Sn3HfV2O9 (P42/nmc) by ML-r²SCAN+U and HSE06 → elastic constant (C44) 46.2 GPa